Values estimated by a neural network (not calculations)

When RhMgNiPt (P4mm, #99) is calculated with ML-DFT (r2SCAN), the absorption of a small sphere in water (400 to 700 nm) is 15.9 μm²/μm³.
We ran ML-DFT (r2SCAN) on BaGaAu2Si (P4/mmm, #123) and found that its absorption of a small sphere in water (400 to 700 nm) is 19.7 μm²/μm³.
When Pd4ZnSb3 (Imm2) is calculated with ML-DFT (r2SCAN), the absorption of a small sphere in water (400 to 700 nm) is 20.5 μm²/μm³.
When Mg2Ir5B2As (P4/mbm, #127) is calculated with ML-DFT (r2SCAN), the absorption of a small sphere in water (400 to 700 nm) is 12.5 μm²/μm³.
We ran ML-DFT (r2SCAN) on Cu3GeSe4 (I-42m) and found that its absorption of a small sphere in water (400 to 700 nm) is 11.6 μm²/μm³.
We ran ML-DFT (r2SCAN) on CaZnAgAl (P4/nmm, #129) and found that its absorption of a small sphere in water (400 to 700 nm) is 19.1 μm²/μm³.
When Al8BC5 (R-3m, #166) is calculated with ML-DFT (r2SCAN), the absorption of a small sphere in water (400 to 700 nm) is 3.36 μm²/μm³.
We ran ML-DFT (r2SCAN) on La2InSn2 (P4/mbm, #127) and found that its absorption of a small sphere in water (400 to 700 nm) is 14.3 μm²/μm³.
When Hf2CuAs3 (P-4m2, #115) is calculated with ML-DFT (r2SCAN), the absorption of a small sphere in water (400 to 700 nm) is 15.3 μm²/μm³.
We ran ML-DFT (r2SCAN) on MoPd2Au (R-3, #148) and found that its absorption of a small sphere in water (400 to 700 nm) is 10.7 μm²/μm³.
We ran ML-DFT (r2SCAN) on HfZn3Au2 (Cmmm, #65) and found that its absorption of a small sphere in water (400 to 700 nm) is 14.7 μm²/μm³.
When Tm2Mg18AlCu6 (P4/mmm) is calculated with ML-DFT (r2SCAN), the absorption of a small sphere in water (400 to 700 nm) is 13.1 μm²/μm³.